Neither calculated nor measured, every value below is a machine-learned model's estimate of what the named method would find. Some random noise has been added.

In the surrogate HSE06 description of Mo on Hf's site next to interstitial Co in HfO2 (Pca21), the binding energy of the complex (neutral pair from neutral constituents, energy cost of separating the pair) is 4.59 eV.
Note that the surrogate HSE06 pairing energy (neutral defects, > 0 is attractive) for Bi replacing As paired with B in an interstitial position in CuAu-type GaInAs₂ (alloy in an ordered configuration) is 0.3 eV.
For the complex binding energy for neutral defects (energy released on pairing) for the As<sub>S</sub>–Ni<sub>i</sub> complex in 2H-MoS<sub>2</sub> (P6<sub>3</sub>/mmc, no. 194), the surrogate HSE06 value is 1.16 eV.
For reference, the surrogate HSE06 binding energy (positive means attraction) for neutral pair from neutral constituents for a vacancy of Te next to interstitial Pt in ZnTe (F-43m) is 2.83 eV.
Evaluating the pair binding energy (positive if bound) for neutral pair from neutral constituents for a pair made of interstitial Mo and interstitial Fe in anatase TiO$_2$ (I4$_1$/amd) with surrogate HSE06 gives 0.49 eV.
